None of the values below was calculated or measured; each is a machine-learned estimate of what the named method would yield. Some random noise has been added.

For the interfacial work of separation for the Sn (100)/NbN (001) stack with carbon impurities at 7.2e14 cm⁻² between the layers (remark: not checked against measurements), the ML-estimated DFT (r2SCAN) value is 0.2 J/m2.
As for the Ag (111)/LaOBr (001) junction incorporating titanium at an areal density of 8.2 nm^-2 (remark: not checked against measurements), the work of adhesion (energy per area to part the interface into relaxed surfaces, leaving the impurity where the energy is lower) with ML-estimated DFT (r2SCAN) comes out at 0.8 J/m2.
Q: What is the ML-estimated hybrid DFT (HSE06) total complex binding energy (summed formation energies of the neutral constituents minus that of the neutral cluster) for a vacancy decorated with two Mg and one As on adjacent substitutional sites in diamond cubic Si (Fd-3m)? A: 5.7 eV.
Result for a film of Ru (0001) on rutile-type TiO<sub>2</sub> (110) with sulfur impurities at 2.6e14 cm⁻² at the interface (remark: not checked against measurements), ML-estimated DFT (r2SCAN) level, relaxed film-substrate work of separation: 0.2 J/m2.
Applied to the Ir (111)/Pt-terminated PtCoO<sub>2</sub> (0001) stack with oxygen impurities at 1.0e15 cm⁻² between the layers (remark: this method has passed no lab check, and failed one on pairs that react), ML-estimated r2SCAN+rVV10 gives the relaxed work of separation (impurity left on the energetically preferred surface) as 3.0 J/m2.
